{"formula": "cubic Al₄As₃N", "sg": "P4̄3m", "case": "interstitial N (Nᵢ) diffusion, path: the easiest", "xc": "ML-r2SCAN on a learned potential's paths", "migration energy ΔEm [eV]": 1.84}
{"formula": "triclinic C₉H₁₀ClCuNO₃P", "sg": "P1̄", "xc": "ML-DFT-HSE06", "predicted VBM–CBM gap [eV]": 3.23}
{"formula": "crystalline RuTi/a-HfSiO₄ interface", "xc": "ML-DFT-r2SCAN", "remark": "a learned potential made the glass; this method failed a lab check", "metal gate effective work function [eV]": 4.23}
{"formula": "tetragonal BaAuSn₃", "sg": "I4mm", "case": "neutral V_Ba center, in the barium-rich limit", "xc": "ML-DFT-r2SCAN", "formation enthalpy [eV]": 3.23}
{"formula": "trigonal Ir₂OsAl₃(112̄0) surface", "sg": "P3̄m1", "xc": "ML-DFT-r2SCAN", "workfunction [eV]": 5.02}
{"formula": "BL Ta₂PdTe₆", "xc": "ML-r2SCAN+rVV10", "remark": "this method failed a lab check", "work of adhesion [J/m2]": 0.352}
{"formula": "monoclinic Nb₂Se(100)/trigonal La₂O₃(0001), fit 3", "xc": "ML-r2SCAN+rVV10 with HSE06 band edges", "remark": "this method failed a lab check", "n-type barrier height [eV]": 1.64}
{"formula": "La2YSn7", "sg": "Cmmm", "xc": "ML-DFT-r2SCAN", "bulk modulus [GPa]": 58}